Q: What does ML-r2SCAN+U give for barium hexafluorostannate (P-1)?
A: The predicted bandgap is 5.93 eV.

Task: estimate the ML-DFT-r2SCAN result for Zr2NiGa3 (Cm).
Answer: modulus of rigidity (G) 75 GPa